{"formula": "Fddd TiSi2(111)/Pbam PbZrO3(011) interface", "xc": "ML-r2SCAN+rVV10", "interfacial dipole energy [eV]": 0.5}
{"formula": "Bi2MgO6V", "sg": "P21/c, monoclinic", "xc": "ML-r2SCAN+U", "T_ord (mean field) [K]": 10}
{"formula": "S2SnSr", "sg": "P1, triclinic", "xc": "ML-r2SCAN+rVV10", "F_vib(100 K) [meV atom⁻¹]": 23}
{"formula": "Co4O27V9", "sg": "P1, triclinic", "xc": "ML-r2SCAN+U", "total magnetic moment per atom [μB per atom]": 0.09}
{"formula": "CoPd2Tm2Y4", "sg": "Immm, orthorhombic", "xc": "ML-r2SCAN", "plasmonic quality factor −ε_1/ε_2 at 633 nm": 0.1}
{"formula": "ZnMnO3", "sg": "Pnma", "case": "(001) surface", "xc": "ML-r2SCAN+U", "filled surface-state level above E_v [eV]": 0.32}
{"formula": "C11H9N5S", "sg": "P-1, triclinic", "xc": "ML-r2SCAN+rVV10 shifted to the HSE06 gap", "photon energy at which the direct absorption coefficient reaches 1 μm⁻¹ [eV]": 2.8}
{"formula": "Cs3Sr2CaY3Se9", "sg": "Cmcm", "xc": "ML-r2SCAN+rVV10 shifted to the HSE06 gap", "estimated optical absorption onset relative to E_g [eV]": 0.63}
{"formula": "Al4Ge2LaMg", "sg": "R-3m, rhombohedral", "xc": "ML-r2SCAN", "ρλ [×10⁻¹⁶ Ω m²]": 22}
{"formula": "Ca3Pt7Rh2", "sg": "R-3m, rhombohedral", "xc": "ML-r2SCAN", "compressional wave velocity [km/s]": 4.4}
{"formula": "GaMgO3", "sg": "Ibca, orthorhombic", "xc": "ML-HSE06", "total magnetic moment per atom [μB per atom]": 0.00}
{"formula": "lanthanum formate (La(HCO2)3)", "sg": "R3m, rhombohedral", "xc": "ML-r2SCAN", "ε_ion": 5}